According to ML-r2SCAN+U, SrCaMgFe<sub>2</sub>O<sub>6</sub> (space group P3) has a mean electron mass of 22.2 electron masses.
According to ML-r2SCAN+rVV10, P10H12N2 (space group Cc) has a mean electron mass of 1.47 electron masses.
According to ML-r2SCAN+rVV10, without spin-orbit coupling, over all directions, Hf<sub>2</sub>SnH<sub>3</sub>Br<sub>3</sub>O<sub>3</sub> (space group Pnma) has a mean electron mass of 1.92 electron masses.
At the ML-r2SCAN+U level, Cu2MnF8 (space group P21/c) shows a mean electron mass of 4.7 electron masses.